These notes report only estimates from a machine-learned model of what the named methods would give, not calculations or measurements. Some random noise has been added.

Modelling substitutional arsenic on the Ge site located at the germanium(001)/gallium boundary (remark: an idealized interface) with estimated r2SCAN, one finds that the interfacial segregation energy is -1.3 eV.
For a system consisting of titanium nitride (001) in contact with tantalum(V) nitride (110) across an interface containing oxygen at an areal density of 12.5 nm^-2 (remark: not checked against measurements), the estimated r2SCAN relaxed separation work is 0.41 J/m^2.
Density functional theory with estimated r2SCAN puts the relaxed work of separation (cost per unit area of detaching the film, with the impurity on the more favourable face) for TiAl-terminated Ti3AlN(111) covered first with nitrogen at an areal density of 13.7 nm^-2 and then with niobium(110) (remark: not checked against measurements) at 3.8 J/m^2.
At the estimated r2SCAN level, the impurity-modified work of separation for thallium(0001) deposited over 2.3e14 oxygen atoms per square centimetre on potassium bromide (001) (remark: not checked against measurements) is 0.3 J/m^2.
The pair binding energy for neutral defects (positive means attraction) for the platinum-indium pair (Ptᵢ–In_Zn) in ZnO, according to estimated HSE06, is about 1.5 eV.
